Machine-learning estimates, not calculations

compound	space group	system	functional	remark	result
carbon (C)	Fd-3m	silicon-chromium pair ($\mathrm{Si_{C}}$–$\mathrm{Cr_{i}}$)	ML-estimated HSE06 hybrid DFT	shallow levels aren't counted	(2+/+) level relative to the valence band maximum 1.78 eV
monoclinic HfO2	P21/c	vacancy of O next to interstitial Li	surrogate HSE06 hybrid DFT	shallow levels aren't counted	(3+/+) level relative to the valence band maximum 3.4 eV
diamond cubic silicon	-	sulfur-beryllium pair ($\mathrm{S_{Si}}$–$\mathrm{Be_{i}}$)	ML-predicted HSE06 hybrid DFT	shallow levels aren't counted	(2+/+) level relative to the valence band maximum 0.45 eV
quartz (silicon dioxide)	P3$_2$21	magnesium-vacancy pair ($\mathrm{Mg_{Si}}$–$\mathrm{V_{Si}}$)	ML-estimated HSE06 hybrid DFT	shallow levels aren't counted	(2−/4−) level relative to the valence band maximum 5.88 eV